Estimates, from a fitted model

# ML-estimated direct band gap [eV]
RhTiSb 2.27
W$_{3}$ZnSO$_{13}$ 4.25
Cu5Si2AuS10 1.72
Al$_{1.37}$Cu$_{0.63}$Se$_{2.65}$ 1.82
BaTi0.96Zr0.04O3 3.55
FeLiSe$_{2}$ 1.13
EuAg6H4S2 1.65
LuZn2O4 3.72
Tm$_{2}$Lu$_{3}$K$_{5}$S$_{10}$ 4.38
Zr$_{3}$GePt$_{2}$S$_{12}$ 1.67
CoGe$_{3}$P$_{3}$ 1.04
Hf$_{2.85}$Ti$_{0.15}$N$_{4}$ 1.75
K$_{2}$MnAs$_{2}$S$_{6}$ 2.09
molybdenum dinitride (MoN$_{2}$) (R$\bar{3}$m) 1.74
Cu$_{1.9012}$Li$_{0.0588}$S 1.75
Te$_{10}$Sn$_{6}$Pb 0.38
Pr2S3O12 (C2/c) 7.35
Rb$_{2}$O$_{5}$ 2.27
scandium(III) selenide (Sc$_{2}$Se$_{3}$) 1.60
potassium cerium copper sulfide (KCe2CuS4) 1.73
SiSb$_{6}$Se$_{11}$ 1.21
Sn$_{5}$GaH$_{5}$Br$_{3}$O 2.81
NdP$_{2}$ (Cc) 1.25
indium sulfide iodide (InSI) 2.96
HoGaF6 9.82
KAlSe$_{2}$ 3.81
BaHoCuSe3 2.14
Ag$_{3}$Hg$_{2}$Tb$_{6}$I$_{25}$ 2.43